Learned estimates of DFT results for possibly hypothetical materials (not first-principles results).

ML-r2SCAN with HSE06 band edges run on Sn on ZnO(000-1) (remark: this method failed a lab check) finished: electron barrier = 0.15 eV
ML-r2SCAN with HSE06 band edges run on BaGe6 on Ge(001) (remark: this method failed a lab check) finished: electron barrier = 0.61 eV
ML-r2SCAN with HSE06 band edges run on ScNi2Ga on 6H-SiC(0001) (remark: this method failed a lab check) finished: electron barrier = 0.86 eV
ML-r2SCAN with HSE06 band edges run on Dy on top of β-Ga2O3(100) (remark: this method failed a lab check; 4f levels left out) finished: electron barrier = 0.06 eV
ML-r2SCAN with HSE06 band edges run on MoAl5 on top of GaN(10-10) (remark: this method failed a lab check) finished: electron barrier = 0.75 eV
ML-r2SCAN with HSE06 band edges run on ScH2 on Ga2AsP(110) (remark: this method failed a lab check) finished: electron barrier = 0.89 eV
ML-r2SCAN with HSE06 band edges run on TaAl3 on GaN(000-1) (remark: this method failed a lab check) finished: electron barrier = 0.16 eV
ML-r2SCAN with HSE06 band edges run on Ti2N on top of GaN(000-1) (remark: this method failed a lab check) finished: electron barrier = 0.76 eV
ML-r2SCAN with HSE06 band edges run on Rh2P on InP(110) (remark: this method failed a lab check) finished: electron barrier = 0.29 eV
ML-r2SCAN with HSE06 band edges run on Ti3Ir on top of InGaAs2(001) (remark: this method failed a lab check) finished: electron barrier = -0.12 eV
ML-r2SCAN with HSE06 band edges run on TaIr on top of ZnO(10-10) (remark: this method failed a lab check) finished: electron barrier = -0.19 eV
ML-r2SCAN with HSE06 band edges run on V3Pd on ZnS(001) (remark: this method failed a lab check) finished: electron barrier = 1.19 eV
ML-r2SCAN with HSE06 band edges run on MgPd on top of AlGaN2(0001) (remark: this method failed a lab check) finished: electron barrier = 1.89 eV
ML-r2SCAN with HSE06 band edges run on TiAl3 on InAlAs2(110) (remark: this method failed a lab check) finished: electron barrier = 0.38 eV
ML-r2SCAN with HSE06 band edges run on Pd3Pb on top of ZnS(110) (remark: this method failed a lab check) finished: electron barrier = 1.70 eV
ML-r2SCAN with HSE06 band edges run on WNi4 on top of Si(111) (remark: this method failed a lab check) finished: electron barrier = 0.57 eV